# Output of a DFT surrogate for known or invented materials

GeTa<sub>2</sub>O<sub>6</sub> (Cc), at T = 300 K; ML-r2SCAN; lattice thermal conductivity κ<sub>L</sub> for 100 nm grains 3.38 W/m·K